Estimates, from a fitted model

For each compound: ML-estimated thermal conductivity [W/m·K]; ML-estimated elastic modulus [gigapascals]; ML-estimated volume per atom V₀ [Å³/atom]; ML-estimated melting temperature T_m [K]
FeO0.93S0.07: 4.4 144 10.57 1600
TmAsSe3: 1.1 53 24.9 1100
Sr2Si2BiBrO7: 1.2 91 15.78 1600
copper(II) iodide (CuI2): 1.5 22.9 32.1 650
In3Co5O12: 8 206 10.51 1900
PrMg3As3: 3.1 89 24.0 1600
Na2TiO3: 2.9 89 13.04 1300
Ba3Hf2S7: 1.0 84 26.3 1800
B0.82Si0.18: 44 217 10.01 1600
BaK2SnO4: 2.1 71 18.00 1600
Mg7.36Zn0.64Sn3Ge: 2.3 75 24.3 1000
Cu0.32Bi2Te0.15Se2.85: 0.65 45.1 28.1 940
cubic NaH2IO (Pm-3m, No. 221): 1.2 20.2 18.58 600
Cs6GaP3: 0.53 19.0 37.9 870
GdOsGa3: 11 151 17.66 1600
BaSi3: 9 73 23.4 1300